Task: estimate the ML-r²SCAN result for RhZnSr₂O₅ (021) in Cmc2₁, #36 (from the bulk band edges).
Answer: valence band maximum below the vacuum level 3.8 eV

Q: What does ML-r²SCAN+rVV10 give for a-Te₄₀Ag₂₁Ga₂₁Ge₁₈ (remark: a learned potential made the glass)?
A: The Young modulus is 40 GPa.